Estimated by a model fitted to DFT

Task: estimate the surrogate HSE06 result for W on the C sublattice with one Ti atom in place of a host C atom as its nearest neighbour in 4H-SiC (space group P63mc) (remark: shallow levels aren't counted).
Answer: ε(+1/0) above the valence band maximum 2.34 eV